Approximate values from a learned model for known or invented materials.

| Compound | Space group | Functional | Double refraction for 589 nm light |
|---|---|---|---|
| Au2GeS3 | Cmc21 | ML-r2SCAN+rVV10 shifted to the HSE06 gap | 0.33 |
| Ni₂CuF₆ | P6₅22, #179 | ML-r2SCAN shifted to the HSE06 gap | 0.030 |
| Ba2BN2F | R-3m | ML-r2SCAN shifted to the HSE06 gap | 0.209 |
| Tl3PbNp2O9 | P-3m1 | ML-r2SCAN shifted to the HSE06 gap | 0.026 |
| In₄BaSe₇ | Pmn2₁, #31 | ML-r2SCAN+rVV10 shifted to the HSE06 gap | 0.159 |
| MgTlO₂Br | P2₁/m, #11 | ML-r2SCAN+rVV10 shifted to the HSE06 gap | 0.222 |
| AlSrS₃ | P-1, #2 | ML-r2SCAN shifted to the HSE06 gap | 0.198 |
| PdSr₅Se₄ | R-3m, #166 | ML-r2SCAN+rVV10 shifted to the HSE06 gap | 0.215 |
| ordered CsBr₀.₂Cl₀.₈ | I4/m, #87 | ML-r2SCAN+rVV10 shifted to the HSE06 gap | 0.0010 |
| Pt₂NaK₃O₆ | C2/m, #12 | ML-r2SCAN shifted to the HSE06 gap | 0.28 |
| GaNaTe₂ | Pmc2₁, #26 | ML-r2SCAN+rVV10 shifted to the HSE06 gap | 0.41 |
| Cr₂H₃₂C₂₈IBr₃O₁₂ | P2₁/c, #14 | ML-r2SCAN+rVV10 shifted to the HSE06 gap | 0.181 |
| barium thioaluminate | Pnma, #62 | ML-r2SCAN shifted to the HSE06 gap | 0.051 |
| ScLiBr₄ | P2/m, #10 | ML-r2SCAN+rVV10 shifted to the HSE06 gap | 0.118 |
| Ba2ZrO4 | I4/mmm | ML-r2SCAN shifted to the HSE06 gap | 0.039 |
| Ba2Sr2MgCd2H12Os | P-1 | ML-r2SCAN shifted to the HSE06 gap | 0.118 |
| GaAg₃SrSe₄ | Pnna, #52 | ML-r2SCAN shifted to the HSE06 gap | 0.172 |
| ZnCdBa₂O₂S₂ | P3m1, #156 | ML-r2SCAN shifted to the HSE06 gap | 0.141 |
| Pt₄TiHf₂Sb₄ | I-42m, #121 | ML-r2SCAN shifted to the HSE06 gap | 0.29 |
| NpTl₂O₂Cl₄ | C2/m, #12 | ML-r2SCAN+rVV10 shifted to the HSE06 gap | 0.067 |
| AlLiCs₂P₂ | Ibam, #72 | ML-r2SCAN+rVV10 shifted to the HSE06 gap | 0.151 |
| CsLaS2 | P31 | ML-r2SCAN+rVV10 shifted to the HSE06 gap | 0.058 |
| Bi₅Ga₂Al₃Ba₁₀O₃₀ | Pna2₁, #33 | ML-r2SCAN shifted to the HSE06 gap | 0.051 |
| Cs₂IrO₆H₆ | P-1, #2 | ML-r2SCAN+rVV10 shifted to the HSE06 gap | 0.152 |